Machine-learning estimates, not calculations

Crystal & Symmetry & System & Theory & Remark & Result \\
\hline
monoclinic Ga2O3 & - & nearest-neighbor pair of an extra, interstitial Ga atom and a Br atom occupying an O site & surrogate HSE06 & - & binding energy for E_F pinned at mid-gap -0.96 eV \\
wurtzite GaN & - & +4 state of Mn on interstitial sites & estimated HSE06 & - & hopping barrier for long-range diffusion 1.92 eV \\
alpha-Al2O3 & - & Zn on Al's site next to interstitial O & surrogate HSE06 & shallow levels aren't counted & transition level for +2/+1 relative to the VBM 0.16 eV \\
wurtzite ZnO & - & Re at a Zn site paired with a Zn atom at an interstitial site & ML-estimated HSE06 & - & binding energy of the complex formed via Re_Zn(+2) + Zn_i(+2) → Re_Zn–Zn_i(+4) -1.58 eV \\
diamond cubic Si & - & Ag on Si's site next to B on Si's site & estimated HSE06 & shallow levels aren't counted & (0/-1) level measured from the valence band maximum 0.54 eV \\
2H-WS2 & P63/mmc & complex of Ca substituting for W and Y substituting for W & ML-estimated HSE06 & - & binding energy of the 0 complex 1.38 eV \\
alpha-quartz SiO2 & P3221 & single Na atom replacing Si directly beside substitutional Al on the Si site & surrogate HSE06 & - & energy gain upon Al_Si(-1) + Na_Si(+1) → Al_Si–Na_Si(0) 1.88 eV \\
HfSiO4 & I41/amd & Nb replacing a Hf atom paired with a Sn_Hf substitution & ML-HSE06 & - & energy gain upon Nb_Hf(+1) + Sn_Hf(0) → Nb_Hf–Sn_Hf(+1) -0.01 eV \\
monoclinic ZrO2 & - & Hf atom occupying a Zr site next to a W atom occupying a Zr site & estimated HSE06 & - & binding energy (positive if they attract) (Hf_Zr(0) + W_Zr(+1) → Hf_Zr–W_Zr(+1)) 0.03 eV \\
polar orthorhombic HfO2 & - & one Ti atom in place of a host Hf atom immediately neighbouring the Lu_Hf substitutional defect & surrogate HSE06 & - & binding energy of the complex formed via Lu_Hf(-1) + Ti_Hf(-1) → Lu_Hf–Ti_Hf(-2) -0.11 eV \\
rutile GeO2 & - & C on Ge's site next to interstitial Li & surrogate HSE06 & shallow levels aren't counted & transition level above valence band (+1/-1) 3.7 eV \\
SiC & - & Mn substituting Si and migrating via a Si vacancy [+2], 3C & surrogate r2SCAN & - & hopping barrier for long-range diffusion 5.55 eV \\
bixbyite In2O3 & - & Ti at a site normally held by In with one Ga atom in place of a host O atom as its nearest neighbour & ML-HSE06 & shallow levels aren't counted & ε(+6/+4) − E_V 1.14 eV \\
rutile SnO2 & - & C_Sn-Cu_i complex & ML-HSE06 & shallow levels aren't counted & transition level above valence band (+1/0) 2.61 eV \\
zinc-blende GaP & - & one O atom in place of a host P atom with the Ta-on-Ga substitution as its nearest neighbour & ML-predicted HSE06 & - & binding energy of the pair in charge state +1 1.12 eV \\
rutile TiO2 & P42/mnm & Co_i-Fe_i complex & ML-predicted HSE06 & - & binding energy of the neutral pair 0.24 eV \\
zinc-blende GaAs & - & nearest-neighbor pair of a Ga vacancy and Na at a Ga site & surrogate HSE06 & - & neutral complex dissociation energy 1.34 eV \\
2H-WSe2 & - & Ge atom occupying a W site paired with a C_i interstitial & ML-estimated HSE06 & - & binding energy for all-neutral constituents 2.76 eV \\
zinc-blende ZnSe & - & interstitial Ni next to Cu on the Zn sublattice & surrogate HSE06 & shallow levels aren't counted & transition level above valence band (+1/0) 0.77 eV \\
bulk hexagonal BN & - & nearest-neighbor pair of a sodium interstitial and boron substituting for nitrogen & surrogate HSE06 & - & energy released by the reaction B_N(-2) + Na_i(+1) → B_N–Na_i(-1) 3.21 eV \\
diamond (C) & - & Cl_C-S_C pair & ML-HSE06 & shallow levels aren't counted & CBM-referenced depth of ε(0/-1) 1.45 eV \\
ceria (CeO2) & Fm-3m & Hf on Ce's site next to interstitial Ni & ML-HSE06 & - & binding energy for all-neutral constituents 0.56 eV \\
ZrSiO4 & I41/amd & complex of the La_Zr substitutional defect and a vacancy on the O sublattice at nearest-neighbour separation & ML-predicted HSE06 & shallow levels aren't counted & energy of the +1/-1 transition above the valence band top 3.76 eV \\
zinc-blende SiGe & F-43m & C on Si's site next to O on Si's site, an ordered alloy & ML-predicted HSE06 & - & defect-pair binding energy for C_Si(0) + O_Si(+2) → C_Si–O_Si(+2) 0.26 eV \\